Machine-learning estimates for materials that may not exist (not calculations).

Re16Ti7Cl(11-20) surface in R-3 / ML-r2SCAN meta-GGA / vacuum work function: 4.19 eV
Ir2V2EuS2F11 in I4/mmm / ML-r2SCAN meta-GGA / predicted VBM–CBM gap: 0.00 eV